Estimates, from a fitted model

Columns: ML-estimated static dielectric constant; ML-estimated hardness [GPa]
Zr₃SnO₈: 22, 10.0
Ba2EuTaO6: 36, 8.0
SnV₄S₈: 15, 4.68
La₃Y₂NbO₁₀: 26, 7.1
Na₃ICo₂O₆: 9, 3.34
CeBiO₃: 34, 4.81
BaH₈Br₂O₄: 7.5, 0.68
ZnHo₂O₄: 13, 7.4